Estimates for ideal, clean interfaces

[ML-r2SCAN+rVV10] Fm-3m HfN(100) on Pm-3m Mg3NF3(100) (remark: this method failed a lab check: work of separation): ideal work of separation (W_sep) = 0.85 J m-2
[ML-r2SCAN+rVV10] Hf5Ge3(10-10) (P63/mcm) covered by Gd2BiO2(001) (I4/mmm): ideal work of separation (W_sep) = 2.79 J m-2